{"formula": "CaAu5Ga2", "sg": "Immm", "xc": "ML-r2SCAN meta-GGA", "plasma energy ħω_p [eV]": 5.6}
{"formula": "U2W3B4", "sg": "P21/c", "xc": "ML-r2SCAN meta-GGA", "plasma energy ħω_p [eV]": 2.2}
{"formula": "MgTiIn2ReO8", "sg": "I-4m2", "xc": "ML-r2SCAN meta-GGA", "estimated band gap Eg [eV]": 0.5}
{"formula": "Al1 In1 O6 W1", "sg": "No. 163", "xc": "ML-r2SCAN meta-GGA", "εs": 22}
{"formula": "C11H9FN2O3", "sg": "No. 2", "xc": "ML-r2SCAN+rVV10", "modulus of rigidity [GPa]": 6}
{"formula": "a-TaNbOx (Ta:Nb = 75:25)", "xc": "ML-r2SCAN with HSE06's shift", "remark": "a learned potential made the glass; this method failed a lab check", "estimated Tauc band gap [eV]": 4.4}
{"formula": "a-Sn0.66In0.18Al0.16Ox", "xc": "ML-r2SCAN meta-GGA", "remark": "a learned potential made the glass", "total dielectric constant (electronic + ionic)": 14}
{"formula": "PtIn2Te5", "sg": "P63mc", "case": "(11-20) surface", "xc": "an ML model of the study of adsorption in HSE06+D4 (starting from r2SCAN+rVV10's structures)", "HSE06-D4 adsorption energy of CO [eV]": -0.9}
{"formula": "MnWCl6", "sg": "P4/mmm", "xc": "ML-r2SCAN+U and HSE06", "electronic contribution to the dielectric constant": 3.8}
{"formula": "H1 S1 Se3 Tl1", "sg": "No. 12", "xc": "ML-HSE06 hybrid DFT", "estimated band gap Eg [eV]": 1.3}
{"formula": "Ga2 Gd2 O10 Sn1 Ti1", "sg": "No. 55", "xc": "ML-r2SCAN+U", "average electron effective mass [m0]": 2.2}
{"formula": "film of CdCN2(01-12) on GeSe(100)", "xc": "ML-r2SCAN+rVV10", "remark": "this method failed a lab check", "ideal work of separation (W_sep) [J m-2]": 0.4}